Neural-network predictions for possibly hypothetical materials (not calculations):

ML-r2SCAN run on strontium ruthenium oxide (SrRuO3) [R-3m], neutral missing oxygen atom (v_O) finished: M_tot(with vacancy) − M_tot(pristine) = 0.021 μ_B
ML-r2SCAN run on francium rubidium lithium fluoride (Fr3RbLi4F8) [P6_3/m] finished: ionic dielectric constant ε_ion = 5.6